These calculated values have been blurred a little, so none is exact.

For the Eb for EF at the CBM (energy cost of separating the pair) for an oxygen–calcium defect pair (O_N–Ca_Al) in wurtzite AlN, the approximate HSE06 hybrid DFT value is about 1.12 eV.
The approximate HSE06 hybrid DFT number for the Eb for neutral pair from neutral constituents (energy cost of separating the pair) of a hydrogen–fluorine defect pair (H_i–F_O) in monoclinic ZrO2 is 3.1 eV.
Approximate HSE06 hybrid DFT partition energy ΔE_part (GaAs − Ge) for an interstitial Li atom at the GaAs-on-Ge(001) interface (1.55×10¹⁴ atoms/cm²): about 0.09 eV.
For the Eb for (F_O–Nb_Hf)^•• formed from F_O^• + Nb_Hf^• (energy cost of separating the pair) for a niobium–fluorine defect pair (Nb_Hf–F_O) in monoclinic HfO2 (P2_1/c, no. 14), the approximate PBE0 value is -0.1 eV.
The approximate r2SCAN meta-GGA data give the E_seg (relative to bulk In0.5Ga0.5As) for Sc_Al, Sc_Ga or Sc_In at the In0.5Al0.5As/In0.5Ga0.5As(001) interface (1.44×10¹⁴ atoms/cm²) as 0.0 eV.
If approximate r2SCAN meta-GGA is used for Mg in place of Ge or Si at the interface of Si0.5Ge0.5 on Si(110) (1.19×10¹⁴ per cm²) (remark: another sort of site lies lower; the alloy is an ordered stand-in), the resulting partition energy ΔE_part (Si0.5Ge0.5 − Si) is about -0.51 eV.
Approximate r2SCAN meta-GGA puts the E(d = 4.0 Å) − E(nearest pair) for q = +1 (lowest found) for a vacancy–aluminum defect pair (V_O–Al_Si) in sinoite (Si2N2O) at 0.5 eV.
With approximate r2SCAN meta-GGA, the Eb for (Sr_Hf–Y_Hf)′ formed from Sr_Hf^× + Y_Hf′ (energy cost of separating the pair) for Sr on Hf's site next to Y on Hf's site in monoclinic HfO2 (P21/c) (remark: the host may rearrange around Sr_Hf–Y_Hf(-1); the host may rearrange around Sr_Hf(0)) is 0.70 eV.
Based on approximate r2SCAN meta-GGA, the (0/-1) thermodynamic transition level above the valence band edge for a vacancy–carbon defect pair (V_N–C_Ga) in wurtzite GaN (remark: C_Ga–v_N can rearrange into a lower defect; at or just beyond a band edge in HSE06) is estimated at 2.49 eV.
This section concerns an oxygen–magnesium defect pair (O_N–Mg_Si) in beta-Si3N4 (P6_3/m, no. 176) (remark: the host may rearrange around Mg_Si–O_N(-3)), whose (-1/-3) thermodynamic transition level below the conduction band edge in approximate HSE06 hybrid DFT is about 0.48 eV.
We consider WSTe on HfSeS (remark: unreliable, as it has next to no gap; this method failed a lab check: barrier for holes), for which the approximate r²SCAN+rVV10 with HSE06 band edges VBO (HfSeS − WSTe) is about -1.4 eV.
The approximate r2SCAN meta-GGA segregation energy at the most favorable site for Tl in Au at 450 K is -0.53 eV.
Property: metastable (-1/-2) thermodynamic transition level above the valence band edge; system: a phosphorus–phosphorus defect pair (P_Si–P_Si) in sinoite (Si2N2O); approximate r2SCAN meta-GGA value: about 4.53 eV.
The electron SBH shift obtained with approximate HSE06 + spin-orbit coupling for Sn replacing Ge in layer 1 at an amorphous Ti0.62(Si,Ge)0.38 contact to Si0.5Ge0.5 (sample 3, site 3, nearest neighbours: 3 Ti, 1 Ge, 2 Si) is 0.1 eV.
If approximate HSE06 hybrid DFT is used for C on O's site next to C on O's site in HfZrO4 (Pc, an ordered alloy) (remark: a level of C_O–C_O may be missing), the resulting metastable (+3/+2) thermodynamic transition level below the conduction band edge is about 4.0 eV.
The short answer is that the approximate HSE06 + spin-orbit coupling CBO (Cd0.375Mg0.625Se − ZnTe) for the ZnTe–Mg0.625Cd0.375Se heterointerface, coherently strained to (001)-oriented ZnTe is -0.74 eV.
